Estimated by a model fitted to DFT

interface between Zr (0001) and Si-terminated Ti3SiC2 (0001) (312 MAX type) by ML-r2SCAN+rVV10 (remark: this method has passed no lab check, and failed one on pairs that react) => interface separation energy 4.36 J/m^2